ML-HSE predicts that a missing lithium atom in triclinic Nb2Li8O9 (P-1) (remark: further charges may be stable) has a (0/-1) defect level above the top of the valence band of 0.9 eV.

ML-r2SCAN+rVV10 with HSE06 band edges predicts that the Li2Te(111)/tetragonal BaTiO3(110) heterointerface has a valence-band edge of Li2Te above that of BaTiO3 of 2.6 eV.

ML-r²SCAN gives triclinic ZrPd2La3 (P-1) a modulus of rigidity of 15 GPa.

ML-HSE predicts that an oxygen atom occupying a phosphorus lattice site in tetragonal MgP2 (P4_32_12) (remark: further charges may be stable) has a (0/-1) defect level above the top of the valence band of 1.3 eV.

ML-GGA-PBEsol predicts that a (100)-oriented surface of cubic AgRu3Si4 (Im-3m) has a vacuum work function of 4.5 eV.

ML-r²SCAN predicts that triclinic NbCu3BaO5 (P-1) (at 300 K) has a κ_L (isotopically pure) of 1.8 W m⁻¹ K⁻¹.

ML-HSE06+SOC predicts that GaAs/Hg0.1875Zn0.8125Se on GaAs0.125P0.875(110) (remark: this method failed a lab check) has a conduction-band edge of Hg0.1875Zn0.8125Se above that of GaAs of -0.3 eV.

ML-r²SCAN predicts that the interchange of one Al atom and one Tm atom in rhombohedral Al3MoTm2 (R-3m) (charge: 0) has a ΔE for site exchange of a nearby atom pair of 2.4 eV.

an ML model of a learned potential predicts that silicon lanthanum oxynitride glass (La/(Si+La) = 0.3, N/(N+O) = 0.33) has a mass per unit volume of 4.0 g cm⁻³.

ML-r²SCAN gives the (010) surface of BeScSiO4(OH) (P21/c) an E_surf of 0.9 J/m2.

ML-r²SCAN gives crystalline Au3Cu on amorphous ZrO2 with 7 O/nm² between them (remark: a learned potential made the glass) a rigid work of separation of 2.6 J/m2.

ML-r²SCAN predicts that Tm2Fe3Mo4P4Ir (P-62m) has a plasma energy ħω_p of 1.6 eV.

ML-r2SCAN and HSE06 gives MnS (P-62m) a static dielectric constant ε_0 of 15.

ML-r2SCAN with HSE06 band edges predicts that the ErS/α-Ga2O3(0001) contact (remark: this method failed a lab check; 4f levels left out) has a Schottky barrier to the conduction band of 0.1 eV.

ML-r²SCAN gives Ni0.51Mo0.39Co0.05Si0.05 glass (remark: a learned potential made the glass) a density (d) of 9.4 g cm⁻³.

ML-HSE06+SOC predicts that an Al0.6875Ga0.3125As0.5625Sb0.4375/Al0.0625Ga0.9375As0.4375Sb0.5625 heterostructure on a (001) Al0.625Ga0.375Sb substrate (remark: this method failed a lab check) has a conduction-band edge of Al0.0625Ga0.9375As0.4375Sb0.5625 above that of Al0.6875Ga0.3125As0.5625Sb0.4375 of -0.5 eV.